These calculated values have been blurred a little, so none is exact.

Entry for boron occupying Ge or Si lattice sites at the interface of Si₀.₇₅Ge₀.₂₅ on (110)-oriented silicon (2D concentration of 1.19×10¹⁴ atoms per cm²) (remark: the alloy is an ordered stand-in): approximate r2SCAN segregation energy (from the interior of Si) = about -0.07 eV.
The approximate r2SCAN result for the migration barrier (along [0 1 0]) of diffusion of the F_O-V_O complex in Ga₂O₃ (C2/m, no. 12, β-phase, +3 charge state) (remark: The guest and the vacancy have formal charges of one sign, so they may repel, and be kept together only by the definition) is 1.24 eV.
Turning to the Rh host with Te solute at T = 700 K, the approximate r2SCAN segregation energy at the deepest site amounts to -1.23 eV.
For interstitial In (Inᵢ) diffusion in ZrSiO₄ (I4₁/amd, no. 141, zircon-type, +1 charge state), the migration barrier (along [0 0 1]) at the approximate r2SCAN level of theory is about 0.00 eV.
Going by approximate r2SCAN+rVV10 with HSE06 band edges, the hole barrier from the lower sheet into the upper for the 2D heterostructure SnSe₂/Bi₂Te₃ (remark: this method failed a lab check: barrier for holes) should be about 0.54 eV.
If you need the binding energy (positive if they attract) (Fermi level at the conduction band's bottom) for the N-Mg pair (NO–MgSi) in α-quartz SiO₂ (remark: Mg_Si–N_O(-3) may not be converged; Mg_Si–N_O can rearrange into a lower defect), approximate HSE06 gives about -2.4 eV.
At the approximate r2SCAN level, the metastable transition level above valence band (+2/+1) for the Si-Hf pair (SiAl–HfAl) in alpha-Al₂O₃ is 5.24 eV.
The short answer is that the approximate r2SCAN+rVV10 with HSE06 band edges electron barrier from the lower sheet into the upper for the 2D heterostructure PbBi₂Te₄/MoTe₂ (remark: unreliable, as it has next to no gap) is -1.25 eV.
For a system consisting of LaOBr on AlOCl (remark: this method failed a lab check: barrier for holes), the approximate r2SCAN+rVV10 with HSE06 band edges hole barrier from the lower sheet into the upper is about -1.40 eV.
The approximate r2SCAN data give the migration barrier (in all three dimensions) for diffusion of the Cu_Ta-V_Ta complex in TaC (Fm-3m, no. 225, rock-salt) as about 4.24 eV.
The predicted hole barrier from the first layer into the second for the In₀.₃₇₅Al₀.₀₆₂₅Ga₀.₅₆₂₅As₀.₁₈₇₅P₀.₀₆₂₅Sb₀.₇₅/AlP₁₋ₓSbₓ (x = 0.875) heterojunction, (110) orientation, at the in-plane lattice constant of GaSb, using approximate HSE06 + SOC, is about 0.54 eV.
Turning to the Si-S pair (Siᵢ–S_Si) in diamond cubic Si (Fd-3m, no. 227) (remark: S_Si–Si_i(0) has rearranged away from the named sites), the approximate HSE06 binding energy (positive if they attract) (Fermi level at mid-gap) amounts to about 3.79 eV.
As for the Se-for-Si substitution in layer 1 of a-Mo₀.₃₃Si₀.₆₇/Si interface sample 1 (site 2, NN: 2 Mo + 3 Si), the segregation energy from the bulk with approximate HSE06 + SOC comes out at about -2.16 eV.
The entry for the Te-Sn pair (TeSi–SnSi) in diamond cubic Si (Fd-3m, no. 227) records the approximate r2SCAN lowest energy found relative to the nearest pair (charge +2, 4.52 Å apart) as about 0.25 eV.
In this work, the energy relative to the main interface site (in place of Si, in the third atomic layer of Si) for Pb in place of Ge or Si at the interface of Si0.5Ge0.5 on Si(110) (1.19×10¹⁴ per cm²) (remark: the alloy is an ordered stand-in) at the approximate r2SCAN level is -0.01 eV.
Note on As_Si at the a-Ti₀.₃₃Si₀.₆₇/Si contact (plane 2, site 1, 4 Si neighbours, sample 2): shift of the electron barrier with approximate r2SCAN (Ansatz, unrelaxed) is about -0.28 eV.
What does approximate HSE06 + SOC give for the hole barrier from the first layer into the second of GaAs0.125P0.875/Al0.3125Ga0.6875P on GaP(001)? 0.38 eV.
